ML estimates for possibly hypothetical materials (not first-principles results).

Compound	Symmetry	Theory	Predicted band gap [eV]
S11H15SrO3	#2	ML-DFT-HSE06	3.06
magnesium orthoarsenate	#64	ML-DFT-HSE06	5.36
Zn2SeI3	#14	ML-DFT-HSE06	3.20
K14Zr7C2O23F34	#194	ML-DFT-HSE06	5.36
C22H16Ag4N14O12	#2	ML-DFT-HSE06	3.04
CaCoGa3O7	#4	ML-DFT-HSE06	3.44
silver tetrachloroaluminate	#65	ML-DD-RSH-CAM with spin-orbit coupling	5.98
Ba5Sb2OSe	#4	ML-DFT-HSE06	1.55